* tetragonal Mn2 O2 S1 (I4/mmm, no. 139): ML-r2SCAN plasma frequency 3.9 eV
* P42/nmc HfO2(001) on I4/mmm Ca4Sb2O(001): ML-r2SCAN+rVV10 with HSE06 band edges valence offset (film less substrate) -4.7 eV